# Approximate values from a learned model (not calculations)

Al on Zn's site in Mg2Zn3SeS4 (I-4m2) was studied in ML-HSE06 (remark: further charges may be stable), where its donor level (+1/0) below Ec equals 0.0 eV.
Within ML-DD-RSH-CAM, a V_{O} center in AcCuOS (P4/nmm, tetragonal) (remark: further charges may be stable) is found to have a donor level (+1/0) below Ec of 1.0 eV.
A Zn_{Ba} center in Ba3ZnTiO6 (R-3c, rhombohedral) was studied in ML-HSE06 (remark: further charges may be stable), where its donor level (+1/0) below Ec equals 3.8 eV.
Within ML-HSE06, a Co_{Ba} center in Ba4Sb6O19 (I23, cubic) (remark: further charges may be stable) is found to have a donor level (+1/0) below Ec of 1.9 eV.
Within ML-HSE06, a Ca_{Ag} center in Ca2AgScSe4 (P2/m, monoclinic) (remark: further charges may be stable) is found to have a donor level (+1/0) below Ec of 0.0 eV.
Al on Ge's site in Cu2ZnGeS4 (I-4) was studied in ML-r2SCAN with HSE06 band edges (remark: further charges may be stable), where its donor level (+1/0) below Ec equals 2.1 eV.
Within ML-r2SCAN+rVV10 with HSE06 band edges, a Se_{As} center in SrLaAsSe (R3m, rhombohedral) (remark: further charges may be stable) is found to have a donor level (+1/0) below Ec of 0.0 eV.
Within ML-HSE06, a Mo_{Cu} center in BaCu2GeS4 (P3_121, trigonal) (remark: further charges may be stable) is found to have a donor level (+1/0) below Ec of 1.1 eV.
C on N's site in Be3BiN (Pm-3m) was studied in ML-r2SCAN with HSE06 band edges (remark: further charges may be stable), where its donor level (+1/0) below Ec equals 1.0 eV.
Se on As's site in ZnAs2 (P43212) was studied in ML-DD-RSH-CAM (remark: further charges may be stable), where its donor level (+1/0) below Ec equals 0.4 eV.
A H_{i} center in CdSeO4 (cadmium selenate) (I4_1/a, tetragonal) was studied in ML-r2SCAN with HSE06 band edges (remark: further charges may be stable), where its donor level (+1/0) below Ec equals 0.7 eV.
A Co_{Mg} center in ordered MgS0.25Se0.75 (P-43m, cubic) was studied in ML-HSE06 (remark: further charges may be stable), where its donor level (+1/0) below Ec equals 3.3 eV.
An Er_{Ga} center in CuGaO2 (copper gallium oxide) (R-3m, rhombohedral) was studied in ML-DD-RSH-CAM (remark: further charges may be stable; 4f levels left out), where its donor level (+1/0) below Ec equals 2.6 eV.
Within ML-HSE06, an O_{i} center in MgZr2O5 (Cmcm, orthorhombic) (remark: further charges may be stable) is found to have a donor level (+1/0) below Ec of 5.1 eV.
Within ML-HSE06, a Mg_{Ag} center in Ag2MgPdO4 (I-4, tetragonal) (remark: further charges may be stable) is found to have a donor level (+1/0) below Ec of 0.1 eV.
Within ML-r2SCAN with HSE06 band edges, a La_{Ca} center in Sr2CaO3 (P-3m1, trigonal) (remark: further charges may be stable) is found to have a donor level (+1/0) below Ec of 0.0 eV.
H on O's site in Zn3O(SO4)2 (P21/m) was studied in ML-HSE06 (remark: further charges may be stable), where its donor level (+1/0) below Ec equals 1.7 eV.
A Mo_{V} center in Mg3V2O8 (magnesium orthovanadate) (R-3m, rhombohedral) was studied in ML-HSE06 (remark: further charges may be stable), where its donor level (+1/0) below Ec equals 1.1 eV.
Within ML-DD-RSH-CAM, a V_{H} center in C6H7NO2S (benzenesulfonamide) (Pc, monoclinic) (remark: further charges may be stable) is found to have a donor level (+1/0) below Ec of 5.4 eV.
Within ML-r2SCAN with HSE06 band edges, a Li_{i} center in Li8P2Se (I4_1md, tetragonal) (remark: further charges may be stable) is found to have a donor level (+1/0) below Ec of 0.0 eV.
A P_{S} center in ZnBe2S3 (P-3m1, trigonal) was studied in ML-r2SCAN with HSE06 band edges (remark: further charges may be stable), where its donor level (+1/0) below Ec equals 2.9 eV.
Within ML-HSE06, a Si_{Ga} center in CuGaSe2 (copper gallium selenide) (I-42d, tetragonal) (remark: further charges may be stable) is found to have a donor level (+1/0) below Ec of 0.0 eV.
Within ML-r2SCAN with HSE06 band edges, a Sn_{In} center in Mg2InSbN4 (Pmn2_1, orthorhombic) (remark: further charges may be stable) is found to have a donor level (+1/0) below Ec of 0.0 eV.